Estimates, from a fitted model

Columns: ML-estimated Debye temperature [kelvins]; ML-estimated bulk modulus B [GPa]; ML-estimated formation enthalpy per atom [eV/atom]; ML-estimated thermal conductivity k [W m⁻¹ K⁻¹]; ML-estimated highest phonon frequency [cm⁻¹]
Ca4Ho3Si4 336 58 -0.67 2.32 280
Rb3Tb2Hg12Sb9As2 137 36.4 -0.30 0.50 180
Ca<sub>0.4</sub>Zn<sub>0.6</sub>Fe<sub>4</sub>P<sub>12</sub> 675 148 -0.48 9.4 510
Al3Rh 478 138 -0.67 9.3 420
Mn<sub>2</sub>P<sub>3</sub> 576 116 -0.45 6.9 460
Al<sub>8</sub>Pd<sub>4</sub>Sm 410 124 -0.75 25.2 380
Pd<sub>0.05</sub>Ni<sub>0.95</sub> 445 186 -0.02 148 300
LiPH<sub>6</sub>C<sub>2</sub>SeO<sub>3</sub> 283 15.0 -0.88 1.49 3100
SrBr<sub>0.9</sub>Os<sub>0.1</sub>F 240 48.3 -3.26 1.13 340
GaPdTb 229 97 -0.92 13.7 200
HfNi<sub>2</sub>Si<sub>2</sub> 407 185 -0.75 40.8 510
DyIr₂B₂ (dysprosium iridium boride) 265 202 -0.71 21.6 700
P<sub>8</sub>TlV<sub>5</sub> 465 122 -0.61 3.98 480
Ti<sub>3</sub>Au<sub>0.7</sub>Ga<sub>0.3</sub> 363 137 -0.32 6.8 310
As<sub>4</sub>BeSn<sub>2</sub>Zn 315 67 -0.23 4.37 520
Ca<sub>2</sub>CdPd<sub>10</sub> 270 132 -0.40 38.3 230
Cr1.93Fe0.07GeC 484 177 -0.14 15.2 620
HNNa<sub>2</sub> 361 23.8 -0.28 4.59 2300
CrLa<sub>3</sub>Pb<sub>2</sub> (#62) 165 51 -0.57 1.13 170
Ge0.59Sn0.41O2 612 208 -1.96 33.0 860
B<sub>2</sub>Os<sub>3</sub>Sc 387 297 -0.39 15.7 650
AgAsPd5 255 151 -0.25 39.3 240
Co<sub>3.3</sub>Sn<sub>0.25</sub>Ga<sub>0.75</sub> 366 181 -0.14 17.9 280
In<sub>2.94</sub>Si<sub>0.06</sub>Rh 250 90 -0.37 4.76 250
Sb<sub>7</sub>Se<sub>3</sub> 198 45.5 -0.14 1.12 190
EuCu13 307 120 -0.06 90 270
C<sub>6</sub>Cu 565 118 0.33 65 1800
HfN<sub>4</sub>TiZr<sub>6</sub> 399 168 -1.41 18.5 560
Fm-3m Ir0.92Nb0.08 390 335 -0.15 69 220
Li<sub>9</sub>Mn<sub>3</sub>P<sub>7</sub>Sm<sub>2</sub> 405 52 -0.92 2.40 420
I4/mmm Sr2Cr3S2O2 327 80 -1.87 2.62 530
AlCo<sub>4</sub>Ge<sub>3</sub> 446 174 -0.33 14.2 380